compound; space group; method; ionization potential (IP) [eV]
tetragonal Ga4AsP3 (102) surface; #121; ML-r2SCAN meta-GGA; 5.5
triclinic Si7Ag14B2O24 (100) surface; #2; ML-r2SCAN meta-GGA; 5.8